Crystal, Space group, Theory, Remark, Result
MnAl2Cr2SnRu2, F-43m, ML-r²SCAN, -, bulk modulus B0 149 GPa
amorphous Ge66Al34 oxynitride with 39% N, -, ML-HSE, a learned potential made the glass, estimated bandgap with tail states 3.6 eV